Machine-learning estimates for possibly hypothetical materials:

1. film of Au(111) on trigonal boria-structured B2O3(01−11): ML-r2SCAN+rVV10 with HSE06 band edges electron injection barrier 3.85 eV
2. Au(001) on MgF2(101) (rutile structure): ML-r2SCAN+rVV10 with HSE06 band edges electron injection barrier 3.82 eV
3. film of Pd(111) on lithiophosphate-structured Li3PO4(110): ML-r2SCAN+rVV10 with HSE06 band edges electron injection barrier 5.18 eV
4. film of Cr(110) on GeO2(100) (rutile type): ML-r2SCAN+rVV10 with HSE06 band edges electron injection barrier 0.19 eV
5. film of Re(0001) on scheelite-structured CaWO4(001): ML-r2SCAN+rVV10 with HSE06 band edges electron injection barrier 1.38 eV
6. Au(001) on LaAlO3(11−20) (rhombohedral perovskite structure): ML-r2SCAN+rVV10 with HSE06 band edges electron injection barrier 2.04 eV
7. film of Cr(110) on rutile-structured ZnF2(100): ML-r2SCAN+rVV10 with HSE06 band edges electron injection barrier 1.39 eV
8. film of Rh(111) on trigonal boria-structured B2O3(01−11): ML-r2SCAN+rVV10 with HSE06 band edges electron injection barrier 3.61 eV
9. film of Pt(001) on antifluorite-structured Na2O(111): ML-r2SCAN+rVV10 with HSE06 band edges electron injection barrier 2.57 eV
10. film of Na(110) on rock salt-structured LiF(110): ML-r2SCAN+rVV10 with HSE06 band edges electron injection barrier 4.33 eV
11. Al3Sc(111) on KMgF3(110) (cubic perovskite structure): ML-r2SCAN+rVV10 with HSE06 band edges electron injection barrier 2.73 eV
12. film of Ru(0001) on B-type pentoxide-structured Ta2O5(111): ML-r2SCAN+rVV10 with HSE06 band edges electron injection barrier 1.25 eV
13. film of CuZn(110) on rutile-structured MgF2(101): ML-r2SCAN+rVV10 with HSE06 band edges electron injection barrier 3.25 eV
14. CoAl(110) on LaOCl(001) (matlockite structure): ML-r2SCAN+rVV10 with HSE06 band edges electron injection barrier 1.97 eV
15. film of Pd(001) on wurtzite-structured GaN(10−10): ML-r2SCAN+rVV10 with HSE06 band edges electron injection barrier 1.79 eV
16. Zn(0001) on Ga2O3(100) (β-gallia structure): ML-r2SCAN+rVV10 with HSE06 band edges electron injection barrier 0.41 eV